Learned estimates of DFT results (not simulated directly):

GaAs0.4375Sb0.5625/In0.25Al0.75Sb on In0.5Al0.5Sb(001) / ML-HSE06 with spin–orbit coupling (remark: this method failed a lab check) / band offset VBM(GaAs₀.₄₃₇₅Sb₀.₅₆₂₅) − VBM(In₀.₂₅Al₀.₇₅Sb): 0.41 eV
interface of Ga₀.₆₂₅In₀.₃₇₅As with ZnTe₀.₁₈₇₅Se₀.₈₁₂₅ grown on Ge(001) / ML-HSE06 with spin–orbit coupling (remark: this method failed a lab check) / band offset VBM(In₀.₃₇₅Ga₀.₆₂₅As) − VBM(ZnSe₀.₈₁₂₅Te₀.₁₈₇₅): 0.68 eV
interface of ZnSe₀.₈₇₅S₀.₁₂₅ with GaSb₀.₃₇₅P₀.₆₂₅ grown on GaAs(001) / ML-HSE06 with spin–orbit coupling (remark: this method failed a lab check) / band offset VBM(ZnS₀.₁₂₅Se₀.₈₇₅) − VBM(GaP₀.₆₂₅Sb₀.₃₇₅): -1.22 eV
ZnS/Al0.5Ga0.5As0.6875P0.3125 on ZnS0.6875Se0.3125(001) / ML-HSE06 with spin–orbit coupling (remark: this method failed a lab check) / band offset VBM(ZnS) − VBM(Al₀.₅Ga₀.₅As₀.₆₈₇₅P₀.₃₁₂₅): -1.35 eV